Approximate values from a learned model for materials that may not exist

Compound & Space group & Functional & Mass per unit volume [g cm⁻³] \\
\hline
CsTl$_{2}$ZnSnF$_{11}$ & No. 65 & ML-r2SCAN+rVV10 & 5.8 \\
NaLi11Ag6SnSb5 & Pmm2 & ML-DFT (r2SCAN) & 5.5 \\
Sr$_{12}$Y$_{2}$Mg$_{13}$Rh$_{2}$Au$_{2}$ & No. 65 & ML-DFT (r2SCAN) & 3.6 \\
Mo$_{3}$ZnSi$_{5}$ & No. 154 & ML-DFT (r2SCAN) & 6.8 \\